Estimated by a model fitted to DFT

At the ML-predicted r2SCAN+rVV10 level, a film of cubic KZnF3(100) on cubic CsAu(100) shows a separation work of 0.82 J/m².